Output of a DFT surrogate for real and hypothetical materials (not calculations):

With ML-r2SCAN on a learned potential's paths, we obtain for O vacancy (Va_O) diffusion in double perovskite Ba₂MgMoO₆ (ion charge: -2, path: the easiest) an E_mig of 1.25 eV. Calculations on O vacancy (Va_O) diffusion in Sr₉Pr₂Ta₆O₂₇ (P3̄m1) (ion charge: -2, path: the easiest) with ML-HSE06 on a learned potential's paths yield an E_mig of 0.81 eV. With ML-r2SCAN+rVV10 on a learned potential's paths, we obtain for Mn vacancy (Va_Mn) diffusion in LiMnS₂ (Pnnm) (ion charge: 2, path: the easiest) an E_mig of 1.06 eV. With ML-r2SCAN+U on a learned potential's paths, we obtain for V migration by the vacancy mechanism in Li2MnV(PO4)2 (P21/m) (charge: 2, path: the easiest) an E_mig of 1.82 eV. With ML-r2SCAN+rVV10 on a learned potential's paths, we obtain for In vacancy (Va_In) diffusion in ordered In₀.₇₅Ga₀.₂₅Sb (P4̄3m) (ion charge: 3, path: the easiest) an E_mig of 1.47 eV. Calculations on Au migration by the vacancy mechanism in Au3Pt (Pm-3m) (path: the easiest) with ML-r2SCAN on a learned potential's paths yield an E_mig of 0.65 eV. With ML-HSE06 on a learned potential's paths, we obtain for Eu migration by the vacancy mechanism in CaEuP2O7 (P-1) (charge: 2, path: the easiest) an E_mig of 1.96 eV. With ML-r2SCAN on a learned potential's paths, we obtain for Ca vacancy (Va_Ca) diffusion in Ca₂Si₇S₁₆ (P4̄b2) (ion charge: 2, path: the easiest) an E_mig of 1.07 eV. With ML-HSE06 on a learned potential's paths, we obtain for Te vacancy (Va_Te) diffusion in ordered AgTe₀.₅S₁.₅ (Cc) (ion charge: 2, path: the easiest) an E_mig of 0.87 eV. With ML-r2SCAN on a learned potential's paths, we obtain for migration of the Ge interstitial in Mg₂Ge (Fm3̄m) (path: the easiest) an E_mig of 1.33 eV. Calculations on B vacancy (Va_B) diffusion in BGa₃N₄ (Cm) (ion charge: 3, path: the easiest) with ML-r2SCAN on a learned potential's paths yield an E_mig of 2.63 eV. Calculations on Se vacancy (Va_Se) diffusion in MnTi₃Se₈ (R3̄m) (path: the easiest) with ML-r2SCAN+rVV10 on a learned potential's paths yield an E_mig of 1.16 eV. With ML-r2SCAN on a learned potential's paths, we obtain for Sb vacancy (Va_Sb) diffusion in La₂Pt₃AuSb₄ (P4̄m2) (path: the easiest) an E_mig of 0.93 eV. Calculations on S migration by the vacancy mechanism in Bi8S9 (R-3m) (path: the easiest) with ML-r2SCAN+rVV10 on a learned potential's paths yield an E_mig of 1.15 eV. Calculations on La migration by the vacancy mechanism in La (P63/mmc) (path: the easiest) with ML-r2SCAN on a learned potential's paths yield an E_mig of 0.33 eV. Calculations on As migration by the interstitial mechanism in B4AsP3 (I-42m) (charge: 3, path: the easiest) with ML-HSE06 on a learned potential's paths yield an E_mig of 0.95 eV.